Q: What does ML-r2SCAN+rVV10 with HSE06 band edges give for cubic InP (110) with a rock-salt LiI (100) overlayer, coincidence cell 2?
A: The valence offset (film less substrate) is -1.03 eV.

Task: estimate the ML-r2SCAN+rVV10 with HSE06 band edges result for zircon-type HfSiO4 (100) with a pyrite-type RuTe2 (110) overlayer.
Answer: valence offset (film less substrate) 3.41 eV

Q: What does ML-r2SCAN+rVV10 with HSE06 band edges give for hexagonal MoTe2 (0001) with an α-NdB3O6 (10-1) overlayer (remark: 4f levels left out)?
A: The valence offset (film less substrate) is -2.64 eV.

Q: What does ML-r2SCAN+rVV10 with HSE06 band edges give for rhombohedral RbHoSe2 (10-14) with a delafossite CuCrO2 (11-20) overlayer (remark: 4f levels left out)?
A: The valence offset (film less substrate) is -0.34 eV.

Q: What does ML-r2SCAN+rVV10 with HSE06 band edges give for hexagonal BN (0001) with an orthorhombic Al4CO4 (110) overlayer, coincidence cell 2?
A: The valence offset (film less substrate) is -0.50 eV.

Q: What does ML-r2SCAN+rVV10 with HSE06 band edges give for tetragonal Ga2Te5 (101) with a hexagonal CrSi2 (10-10) overlayer?
A: The valence offset (film less substrate) is 0.55 eV.

Task: estimate the ML-r2SCAN+rVV10 with HSE06 band edges result for monoclinic YNbO4 (010) with a rhombohedral CaCN2 (11-20) overlayer.
Answer: valence offset (film less substrate) 2.36 eV

Q: What does ML-r2SCAN+rVV10 with HSE06 band edges give for monoclinic Ga2O3 (100) with a cubic RuS2 (100) overlayer?
A: The valence offset (film less substrate) is 1.65 eV.

Q: What does ML-r2SCAN+rVV10 with HSE06 band edges give for orthorhombic Sb2S3 (100) with a hexagonal CdSe (0001)A overlayer?
A: The valence offset (film less substrate) is 0.23 eV.

Task: estimate the ML-r2SCAN+rVV10 with HSE06 band edges result for Fm-3m BaTe(100) on Pnnm FeAs2(101).
Answer: valence offset (film less substrate) -0.55 eV

Task: estimate the ML-r2SCAN+rVV10 with HSE06 band edges result for hexagonal Ba4Ta2O9 (0001) with a β-PbF2 (110) overlayer.
Answer: valence offset (film less substrate) -0.63 eV

Task: estimate the ML-r2SCAN+rVV10 with HSE06 band edges result for monoclinic HfSe3 (001) with an orthorhombic Si2N2O (110) overlayer.
Answer: valence offset (film less substrate) -0.89 eV

Q: What does ML-r2SCAN+rVV10 with HSE06 band edges give for orthorhombic PtF4 (110) with a trigonal MgCl2 (0001) overlayer?
A: The valence offset (film less substrate) is 0.47 eV.

Task: estimate the ML-r2SCAN+rVV10 with HSE06 band edges result for cubic Ge (111) with a rhombohedral Bi2Se3 (0001) overlayer, coincidence cell 3.
Answer: valence offset (film less substrate) -0.74 eV

Task: estimate the ML-r2SCAN+rVV10 with HSE06 band edges result for chalcopyrite AgAlTe2 (110) with a trigonal Te (10-10) overlayer.
Answer: valence offset (film less substrate) 0.48 eV

Task: estimate the ML-r2SCAN+rVV10 with HSE06 band edges result for perovskite YScO3 (001) with a rhombohedral BaTiO3 (11-20) overlayer.
Answer: valence offset (film less substrate) -0.61 eV

Q: What does ML-r2SCAN+rVV10 with HSE06 band edges give for trigonal SiO2 (01-11) with a cubic Ho2O3 (110) overlayer (remark: 4f levels left out)?
A: The valence offset (film less substrate) is 1.47 eV.

Q: What does ML-r2SCAN+rVV10 with HSE06 band edges give for cubic MgS (100) with a cubic TiCoSb (110) overlayer?
A: The valence offset (film less substrate) is 2.09 eV.

Task: estimate the ML-r2SCAN+rVV10 with HSE06 band edges result for Pm-3m TlBr(110) on Pm-3m SrZrO3(110), fit 2.
Answer: valence offset (film less substrate) 0.93 eV

Q: What does ML-r2SCAN+rVV10 with HSE06 band edges give for hexagonal CaAgAs (10-10) with a hexagonal ZnO (0001)A overlayer?
A: The valence offset (film less substrate) is -2.45 eV.

Task: estimate the ML-r2SCAN+rVV10 with HSE06 band edges result for eulytite-type Bi4Ge3O12 (110) with a trigonal BaMg2Sb2 (0001) overlayer.
Answer: valence offset (film less substrate) 2.79 eV

Task: estimate the ML-r2SCAN+rVV10 with HSE06 band edges result for cubic AlAs (110) with a half-Heusler LiZnP (110) overlayer.
Answer: valence offset (film less substrate) 0.39 eV

Task: estimate the ML-r2SCAN+rVV10 with HSE06 band edges result for hexagonal K3As (0001) with a cubic Si (110) overlayer, coincidence cell 2.
Answer: valence offset (film less substrate) 0.00 eV

Q: What does ML-r2SCAN+rVV10 with HSE06 band edges give for trigonal BaMg2Bi2 (10-11) with an orthorhombic PdF4 (010) overlayer?
A: The valence offset (film less substrate) is -2.42 eV.

Q: What does ML-r2SCAN+rVV10 with HSE06 band edges give for trigonal BaMg2Bi2 (0001) with a cubic SnF3 (111) overlayer?
A: The valence offset (film less substrate) is -3.57 eV.

Task: estimate the ML-r2SCAN+rVV10 with HSE06 band edges result for orthorhombic Zn2SnO4 (100) [spinel (110)] with a cubic SrTiO3 (100) overlayer.
Answer: valence offset (film less substrate) 0.12 eV

Q: What does ML-r2SCAN+rVV10 with HSE06 band edges give for cubic CsH (100) with a trigonal SnSe2 (0001) overlayer?
A: The valence offset (film less substrate) is -0.73 eV.

Task: estimate the ML-r2SCAN+rVV10 with HSE06 band edges result for Fm-3m KH(100) on I4/mmm La2O2Te(103).
Answer: valence offset (film less substrate) -1.64 eV

Task: estimate the ML-r2SCAN+rVV10 with HSE06 band edges result for rhombohedral RbLuO2 (0001) with a rhombohedral KLaO2 (0001) overlayer.
Answer: valence offset (film less substrate) 0.04 eV

Q: What does ML-r2SCAN+rVV10 with HSE06 band edges give for Fd-3m C(110) on Fm-3m PbTe(100)?
A: The valence offset (film less substrate) is -1.01 eV.

Task: estimate the ML-r2SCAN+rVV10 with HSE06 band edges result for kesterite Cu2ZnSnS4 (001) with a trigonal Nd2O2Se (0001) overlayer (remark: 4f levels left out).
Answer: valence offset (film less substrate) -0.19 eV

Task: estimate the ML-r2SCAN+rVV10 with HSE06 band edges result for cubic Si (110) with a trigonal HfS2 (0001) overlayer, coincidence cell 3.
Answer: valence offset (film less substrate) -0.74 eV